Estimates, from a fitted model

For each compound: ML-estimated Debye θ [K]; ML-estimated bulk modulus [GPa]; ML-estimated thermal conductivity k [W/(m K)]; ML-estimated thermal expansion coefficient α [ppm/°C]; ML-estimated volume per atom [Å³]
DyGeIr = 296 147 9 10.3 18.49
YPdGe = 302 112 13 13.5 19.11
TiNb2S = 380 174 13 8.6 16.13
ErGe2O2 = 307 93 13 13.0 16.07
K2CoO2 = 268 36.9 2.1 23.3 19.37
FeBi3 = 136 51 4.9 16.9 26.1
NaCoSb = 229 38.7 6.4 25.9 21.5
Yb7Ni4Ge12Ru = 264 101 6.4 14.0 18.11